(10-14) Hf2CAs surface (space group R-3m, rhombohedral)
functional: an ML model of the study of adsorption in HSE06+D4 (starting from r2SCAN's structures)
energy of adsorption of hydrogen from D4-corrected HSE06: -0.2 eV

(0001) Bi2Te2O surface (space group R-3m, rhombohedral)
functional: an ML model of the study of adsorption in HSE06 (starting from r2SCAN's structures)
HSE06 ΔE_ads(O): 2.5 eV

(10-10) Ni3TeSe2 surface (space group P3m1, trigonal)
functional: an ML model of the study of adsorption in HSE06+D4 (starting from r2SCAN+rVV10's structures)
energy of adsorption of oxygen from D4-corrected HSE06: 1.8 eV

(0001) Cr2Ir3As surface (space group P-6m2, hexagonal)
functional: an ML model of the study of adsorption in HSE06 (starting from r2SCAN's structures)
HSE06 ΔE_ads(H): -0.7 eV

(101) TaVGe2 surface (space group Immm, orthorhombic)
functional: ML-r2SCAN
chlorine adsorption energy calculated with the r²SCAN functional: -2.1 eV

(111) Hf2TaPd surface (space group P4/mmm, tetragonal)
functional: ML-r2SCAN
hydrogen adsorption energy calculated with the r²SCAN functional: -1.2 eV

(001) BaRhIn3Sn surface (space group Pmma, orthorhombic)
functional: an ML model of the study of adsorption in HSE06+D4 (starting from r2SCAN's structures)
energy of adsorption of fluorine from D4-corrected HSE06: -1.7 eV

(001) Pt3In4 surface (space group I4/mmm, tetragonal)
functional: an ML model of the study of adsorption in HSE06+D4 (starting from r2SCAN's structures)
ΔE_ads(CO) at the HSE06-D4 level: -0.7 eV

(111) RhPtP surface (space group Fm-3m, cubic)
functional: an ML model of the study of adsorption in HSE06 (starting from r2SCAN's structures)
HSE06 ΔE_ads(F): 0.2 eV

(101) MoCoSi surface (space group Pnma, orthorhombic)
functional: ML-r2SCAN
adsorption energy of CO calculated with the r²SCAN functional: -2.5 eV

(102) AgGaP2Se6 surface (space group Pbca, orthorhombic)
functional: an ML model of the study of adsorption in HSE06+D4 (starting from r2SCAN+rVV10's structures)
energy of adsorption of sulfur from D4-corrected HSE06: 0.4 eV

(10-14) La3Cu3P4 surface (space group R-3m, rhombohedral)
functional: ML-r2SCAN
adsorption energy of CH3 calculated with the r²SCAN functional: 0.6 eV